Estimates for ideal, clean interfaces

Im-3m W(110) on Fm-3m SnTe(100) was studied in estimated r2SCAN+rVV10 (remark: this method failed a lab check: work of separation), where its work per unit area to separate the interface into two free surfaces equals 2.4 J m⁻².